| Compound | Space group | Method | Remark | ω_max(Γ) [cm^-1] |
|---|---|---|---|---|
| CrC6H2O4Br2·2H2O | #2 | ML-r²SCAN+rVV10 | without LO-TO splitting | 3332 |
| Au2AgIn | #119 | ML-r2SCAN meta-GGA | without LO-TO splitting | 145 |
| Sc3BeInS7 | #173 | ML-r2SCAN meta-GGA | without LO-TO splitting | 521 |
| Mn2Ti4O9F2 | #12 | ML-r2SCAN meta-GGA | without LO-TO splitting | 773 |
| AgMg2AlSe4 | #121 | ML-r2SCAN meta-GGA | without LO-TO splitting | 355 |
| ordered Sr0.5Ca0.5F2 | #65 | ML-r²SCAN+U | without LO-TO splitting | 420 |
| Ca2MnSbO6 | #42 | ML-r²SCAN+U | without LO-TO splitting | 744 |
| ordered Mg0.75Cd0.25Se | #215 | ML-r²SCAN+rVV10 | without LO-TO splitting | 300 |